# Properties predicted by machine learning for known or invented materials

crystal & space group & case & functional & remark & result \\
\hline
WB$_{2}$ in contact with 4H-SiC (0001) & - & - & ML-r2SCAN with HSE06 band edges & this method failed a lab check & E$_{c}$ − E$_{F}$ at the interface 0.98 eV \\
GeO$_{2}$ & Pbcn & ruthenium replacing germanium & ML-DD-RSH-CAM & further charges may be stable & (+1/0) donor level above the valence band 2.40 eV \\
BaHfTe$_{2}$ & Pmmn & - & ML-r²SCAN & - & shear modulus of elasticity 24.7 GPa \\
SbSi2 & P63/mmc & Si migration by the vacancy mechanism, path: the easiest & ML-r2SCAN on a learned potential's paths & - & E$_{mig}$ 0.61 eV \\
Hf$_{5}$O$_{12}$Rb$_{4}$ & P$\bar{3}$m1 & - & ML-r²SCAN & - & high-frequency relative permittivity 3.72 \\
Al$_{9}$CaMn$_{2}$ & P6/mmm & - & ML-r²SCAN & - & free-carrier plasma frequency 3.02 eV \\
HfZr2O6 & R-3c & neutral O vacancy, O-rich & ML-r²SCAN & - & E$_{f}$ 6.43 eV \\
glassy Ga–Si–S (38 at.% Ga, 9 at.% Si and 53 at.% S) & - & - & an ML model of a learned potential & - & density (d) 3.20 g cm⁻³ \\
I41/a CaMoO4(001) on Fm-3m CaF2(110), fit 4 & - & - & ML-r2SCAN+rVV10 with HSE06 band edges & - & valence band step from CaF$_{2}$ to CaMoO$_{4}$ 1.56 eV \\
chalcopyrite CaGeN$_{2}$ (001) on top of monoclinic Nb$_{2}$O$_{5}$ (100) & - & - & ML-r2SCAN+rVV10 with HSE06 band edges & - & valence band step from Nb$_{2}$O$_{5}$ to CaGeN$_{2}$ 1.76 eV \\
O$_{3}$RbReS & P2$_{1}$/c & - & ML-r²SCAN & - & shear modulus of elasticity 7.2 GPa \\
Cs3La4SiO9 & P42/m & Zr on La's site & ML-HSE06 & further charges may be stable & (0/-1) acceptor level above the valence band 1.94 eV \\